Estimated by a model fitted to DFT

With ML-predicted DFT-HSE06, we obtain for migration of the I_O–V_O pair in polar orthorhombic HfO₂ (space group No. 29) (q=+1) a migration barrier of 3.11 eV.

Calculations on a nearest-neighbor B_Si–Cuᵢ pair in alpha-quartz SiO₂ with ML-DFT-HSE06 (remark: shallow levels aren't counted) yield a (+/0) defect level above the top of the valence band of 2.74 eV.

With ML-DFT-r2SCAN, we obtain for migration of the N_Co–V_Co pair in hcp Co (space group No. 194) a migration barrier of 0.88 eV.

With ML-DFT-HSE06, we obtain for a nearest-neighbor Al_Ga–Fe_Ga pair in β-Ga₂O₃ (remark: shallow levels aren't counted) a (+/0) defect level above the top of the valence band of 0.67 eV.

Calculations on Ga on Hf's site next to P on Hf's site in HfZrO4 (space group Pc) (an ordered alloy) with estimated DFT-HSE06 yield a complex binding energy for Ga_Hf[−] + P_Hf[3−] -> (Ga_Hf-P_Hf)[4−] (isolated defects minus complex) of 0.05 eV.

With ML-DFT-HSE06, we obtain for a nearest-neighbor Mo_Zn–Sc_Zn pair in ZnO a complex binding energy for Mo_Zn[+] + Sc_Zn[+] -> (Mo_Zn-Sc_Zn)[2+] (isolated defects minus complex) of -0.36 eV.

With ML-DFT-HSE06, we obtain for a nearest-neighbor Cd_Al–W_Al pair in AlN a complex binding energy for Cd_Al[−] + W_Al[−] -> (Cd_Al-W_Al)[2−] (isolated defects minus complex) of -0.31 eV.

With estimated DFT-HSE06, we obtain for C on Al's site next to Fe on Al's site in alpha-Al2O3 (space group R-3c) a complex binding energy for C_Al[3−] + Fe_Al[2−] -> (C_Al-Fe_Al)[5−] (isolated defects minus complex) of 0.77 eV.

With ML-estimated DFT-HSE06, we obtain for an O interstitial paired with a vanadium interstitial in Ge (remark: shallow levels aren't counted) a (2+/+) defect level above the top of the valence band of 0.11 eV.

With ML-predicted DFT-HSE06, we obtain for a nearest-neighbor Fᵢ–Fᵢ pair in cubic diamond (C) a complex binding energy for Fᵢ[−] + Fᵢ[−] + h⁺ -> (Fᵢ-Fᵢ)[−] (isolated defects minus complex) of 0.4 eV.

Calculations on a nearest-neighbor As_B–Sc_B pair in c-BN with ML-predicted DFT-HSE06 yield a complex binding energy for As_B[2−] + Sc_B[0] -> (As_B-Sc_B)[2−] (isolated defects minus complex) of 0.89 eV.

With estimated DFT-HSE06, we obtain for a nearest-neighbor Cl_O–I_O pair in monoclinic ZrO₂ (space group No. 14) (remark: shallow levels aren't counted) a (−/2−) defect level above the top of the valence band of 5.11 eV.